Surrogate-model predictions

[estimated HSE06] bixbyite In2O3 (No. 206), La_In-H_i associate: complex binding energy (positive means attraction) for neutral pair from neutral constituents = 0.18 eV
[surrogate HSE06] diamond cubic Si (Fd-3m), P on Si's site next to interstitial Si: complex binding energy (positive means attraction) for (P_Si–Si_i)• formed from P_Si• + Si_i× = 0.54 eV
[estimated HSE06] zinc blende SiC, Ag_Si-O_Si associate: complex binding energy (positive means attraction) for n-type limit, E_F = E_c = 1.4 eV
[ML-HSE06] baddeleyite (ZrO2), Ga_O-Sr_Zr associate: complex binding energy (positive means attraction) for (Ga_O–Sr_Zr)′′ formed from Ga_O× + Sr_Zr′′ = 0.62 eV
[surrogate HSE06] rutile SnO2 (P42/mnm), Ge on Sn's site next to interstitial C: complex binding energy (positive means attraction) for (Ge_Sn–C_i)•• formed from Ge_Sn× + C_i•• = 0.96 eV
[ML-predicted HSE06] rutile GeO2, Ti_Ge-K_i associate: complex binding energy (positive means attraction) for E_F = E_v + E_g/2 = 0.13 eV
[estimated HSE06] monoclinic HfO2, Be_Hf-Na_Hf associate: complex binding energy (positive means attraction) for (Be_Hf–Na_Hf)• formed from Be_Hf× + Na_Hf• = 1.73 eV
[ML-HSE06] beta-Si3N4 (P63/m), In on Si's site next to Ti on Si's site: complex binding energy (positive means attraction) for (In_Si–Ti_Si)′ formed from In_Si′ + Ti_Si× = 0.03 eV
[surrogate HSE06] AlN, Ga_N-K_i associate: complex binding energy (positive means attraction) for neutral pair from neutral constituents = 3.07 eV
[ML-predicted HSE06] alpha-Al2O3, Si_O-Ti_Al associate: complex binding energy (positive means attraction) for (Si_O–Ti_Al)× formed from Si_O× + Ti_Al× = 1.61 eV
[ML-estimated HSE06] diamond (C), Mg_C-F_i associate: complex binding energy (positive means attraction) for (Mg_C–F_i)× formed from Mg_C• + F_i′ = 3.26 eV
[ML-HSE06] zinc blende BN, H_i-Li_i associate: complex binding energy (positive means attraction) for (H_i–Li_i)× formed from H_i′ + Li_i• = 2.08 eV
[estimated HSE06] GaN, P_N-Cu_i associate: complex binding energy (positive means attraction) for (P_N–Cu_i)′ formed from P_N× + Cu_i′ = 0.49 eV
[estimated HSE06] zinc blende SiGe, B_Ge-Mn_i associate, long-range-ordered alloy: complex binding energy (positive means attraction) for p-type limit, E_F = E_v = 0.85 eV
[ML-predicted HSE06] 2H-MoS2, Al_Mo-V_Mo associate: complex binding energy (positive means attraction) for E_F = E_v + E_g/2 = 0.7 eV
[ML-HSE06] ZnGaInO4 (No. 10), Ca_In-Na_i associate, long-range-ordered alloy: complex binding energy (positive means attraction) for (Ca_In–Na_i)× formed from Ca_In′ + Na_i• = 0.49 eV